# Approximate values from a learned model for materials that may not exist

[ML-r2SCAN meta-GGA] RaCuZn2F8 in P-1: longitudinal acoustic velocity = 3.73 km/s